# Output of a DFT surrogate for materials that may not exist

ML-r²SCAN+rVV10 run on Pm-3m YbHg(100) on a Fm-3m MgSe(100) substrate (remark: this method failed a lab check) finished: separation work = 1.07 J m⁻²
ML-r²SCAN+rVV10 run on amorphous tantalum silicon hafnium oxide (Ta0.39Si0.36Hf0.25O2.195) (remark: a learned potential made the glass) finished: formation energy per atom (E_form) = -3.14 eV/atom
ML-r2SCAN meta-GGA run on Hf3Ti electrode on HfSiO4, with 2 interfacial O atoms per nm² (remark: a learned potential made the glass) finished: W_sep (unrelaxed) = 2.82 J m⁻²
ML-r²SCAN with HSE06 band edges run on SrB2O4 (space group Pbcn), La on Sr's site (remark: further charges may be stable) finished: (0/+) donor level above the valence band = 5.67 eV